Sr3SnN [P63/mmc], (0001) surface | ML-r2SCAN+rVV10 | γ_surf 0.68 J/m^2
Au5PdPr [P4/mmm, no. 123], (100) face | ML-r2SCAN | γ_surf 1.00 J/m^2
MgLaGa3OS6 [P-1], (10-1) surface | ML-r2SCAN+rVV10 | γ_surf 0.72 J/m^2
Zr2FAl3 [R-3m, no. 166], (02-21) face | ML-r2SCAN | γ_surf 1.51 J/m^2